These calculated values have been blurred a little, so none is exact

Task: estimate the approximate HSE06 result for fluorine at a carbon site in 4H-SiC.
Answer: thermodynamic 0/-1 level above the valence band 2.99 eV

Q: What does approximate HSE06 give for B at a Ge site next to a vacant Si site in zinc-blende SiGe (an ordered alloy)?
A: The pair binding energy for a Fermi level at the valence band's top is 0.52 eV.

Task: estimate the approximate HSE06 result for Sr at a Hf site beside a Sc_Hf substitution in HfO2 (Pca21).
Answer: E_B (neutral) 0.53 eV

Q: What does approximate HSE06 give for the N_O substitutional defect in the first coordination shell of a single C atom replacing Al in alpha-Al2O3 (R-3c) (remark: C_Al–N_O(+4) has rearranged away from the named sites)?
A: The ε(+4/0) above the valence band maximum is 1.69 eV.

Task: estimate the approximate r2SCAN result for diffusing Br interstitials, q = +1 in BN (zinc-blende).
Answer: migration energy (in all three dimensions) 5.56 eV

Q: What does approximate HSE06 give for La on Hf's site next to Si on Hf's site in hafnon, HfSiO4?
A: The reaction energy gain for La_Hf(-1) + Si_Hf(0) → La_Hf–Si_Hf(-1) is -0.25 eV.

Q: What does approximate HSE06 give for a vacancy left by a missing Si atom and one Ge atom in place of a host Si atom side by side in quartz (SiO2) (P3221) (remark: Ge_Si–v_Si(-2) can rearrange into a lower defect; Ge_Si–v_Si(-2) may not be converged; Ge_Si–v_Si(-4) has rearranged away from the named sites; Ge_Si–v_Si(-4) may not be converged; Ge_Si–v_Si can rearrange into a lower defect)?
A: The -2/-4 charge-state transition energy above the VBM is 5.26 eV.

Q: What does approximate HSE06 give for the Hf_Si-Hf_Si pair in β-Si3N4 (P63/m)?
A: The transition level above valence band (-1/-2) is 5.27 eV.